# Output of a DFT surrogate for possibly hypothetical materials (not first-principles results)

formula & symmetry & method & ħω_p [eV] \\
\hline
LaAg$_3$Ga & Cmcm, orthorhombic & ML-r²SCAN & 3.91 \\
MnPd3Ge2 & P-62m & ML-r²SCAN & 3.60 \\
CaAg3Sn3 & P21/m & ML-r²SCAN & 4.16 \\
Ba$_5$Cu$_2$In & P$\bar{6}$, hexagonal & ML-r²SCAN & 1.55 \\